- tetragonal La<sub>4</sub>Si<sub>2</sub>O<sub>7</sub>Se<sub>3</sub> in No. 141, zirconium atom occupying a lanthanum lattice site (ZrLa): ML-HSE06 (remark: further charges may be stable) acceptor ionization energy (0/-1) 2.7 eV
- monoclinic GaCuTeS in No. 9, magnesium atom occupying a gallium lattice site (MgGa): ML-r²SCAN with HSE06 band edges (remark: further charges may be stable) acceptor ionization energy (0/-1) 0.0 eV
- cubic BaO in No. 225, potassium atom occupying a barium lattice site (KBa): ML-r²SCAN+rVV10 with HSE06 band edges (remark: further charges may be stable) acceptor ionization energy (0/-1) 0.3 eV
- monoclinic Ga<sub>2</sub>Si<sub>5</sub>O<sub>13</sub> in No. 15, silicon antisite on the oxygen site (SiO): ML-r²SCAN with HSE06 band edges (remark: further charges may be stable) acceptor ionization energy (0/-1) 4.6 eV
- monoclinic Sn<sub>3</sub>Ba<sub>2</sub>O<sub>8</sub> in No. 12, potassium atom occupying a barium lattice site (KBa): ML-DD-RSH-CAM (remark: further charges may be stable) acceptor ionization energy (0/-1) 2.2 eV
- monoclinic CdMg<sub>5</sub>S<sub>6</sub> in No. 12, phosphorus atom occupying a sulfur lattice site (PS): ML-r²SCAN with HSE06 band edges (remark: further charges may be stable) acceptor ionization energy (0/-1) 0.9 eV
- MgAs2 in I4122, Se on As's site: ML-DD-RSH-CAM (remark: further charges may be stable) acceptor ionization energy (0/-1) 1.5 eV
- Ag2CdGeTe2Se2 in C2, Li on Cd's site: ML-r²SCAN+rVV10 with HSE06 band edges (remark: further charges may be stable) acceptor ionization energy (0/-1) 0.0 eV
- tetragonal Be<sub>5</sub>Te<sub>3</sub>Se<sub>2</sub> in No. 119, cobalt atom occupying a beryllium lattice site (CoBe): ML-r²SCAN with HSE06 band edges (remark: further charges may be stable) acceptor ionization energy (0/-1) 1.8 eV
- tetragonal InAgS<sub>2</sub> in No. 122, sulfur antisite on the indium site (SIn): ML-HSE06 (remark: further charges may be stable) acceptor ionization energy (0/-1) 0.9 eV
- monoclinic FeHgCuS<sub>3</sub> in No. 5, copper antisite on the iron site (CuFe): ML-HSE06 (remark: further charges may be stable) acceptor ionization energy (0/-1) 0.5 eV
- Al4SnSe7 in Pmn21, Sb on Sn's site: ML-r²SCAN with HSE06 band edges (remark: further charges may be stable) acceptor ionization energy (0/-1) 2.1 eV
- SrTiN2 in P4/nmm, Li on Sr's site: ML-r²SCAN with HSE06 band edges (remark: further charges may be stable) acceptor ionization energy (0/-1) 0.0 eV
- cubic SnCa<sub>3</sub>O in No. 221, interstitial hydrogen (H<sub>i</sub>): ML-r²SCAN with HSE06 band edges (remark: further charges may be stable) acceptor ionization energy (0/-1) 0.2 eV
- Be4AgAs3 in P-43m, interstitial As: ML-r²SCAN+rVV10 with HSE06 band edges (remark: further charges may be stable) acceptor ionization energy (0/-1) 0.3 eV
- triclinic GdLa<sub>17</sub>O<sub>24</sub>ICl<sub>5</sub> in No. 1, lanthanum monovacancy (VLa): ML-HSE06 (remark: further charges may be stable) acceptor ionization energy (0/-1) 1.1 eV
- rhombohedral Ga<sub>2</sub>CaAs<sub>2</sub> in No. 166, interstitial hydrogen (H<sub>i</sub>): ML-HSE06 (remark: further charges may be stable) acceptor ionization energy (0/-1) 0.0 eV
- Ru3Al2Ge3 in P-1, Ru on Al's site: ML-r²SCAN with HSE06 band edges (remark: further charges may be stable) acceptor ionization energy (0/-1) 0.1 eV
- monoclinic Al<sub>3</sub>GaN<sub>4</sub> in No. 6, nickel atom occupying a gallium lattice site (NiGa): ML-r²SCAN with HSE06 band edges (remark: further charges may be stable) acceptor ionization energy (0/-1) 2.6 eV
- Li3PrN2 in P-3m1, Pr vacancy: ML-HSE06 (remark: further charges may be stable; 4f levels left out) acceptor ionization energy (0/-1) 0.6 eV
- hexagonal MoWSe<sub>2</sub>S<sub>2</sub> in No. 187, tantalum atom occupying a tungsten lattice site (TaW): ML-HSE06 (remark: further charges may be stable) acceptor ionization energy (0/-1) 0.1 eV
- triclinic BaSb<sub>2</sub>F<sub>12</sub> in No. 2, tantalum atom occupying an antimony lattice site (TaSb): ML-HSE06 (remark: further charges may be stable) acceptor ionization energy (0/-1) 6.9 eV
- tetragonal ZnMnSe<sub>2</sub> in No. 122, nickel atom occupying a zinc lattice site (NiZn): ML-r²SCAN+rVV10 with HSE06 band edges (remark: further charges may be stable) acceptor ionization energy (0/-1) 1.9 eV
- triclinic RbPS<sub>2</sub> in No. 2, silicon atom occupying a phosphorus lattice site (SiP): ML-HSE06 (remark: further charges may be stable) acceptor ionization energy (0/-1) 1.4 eV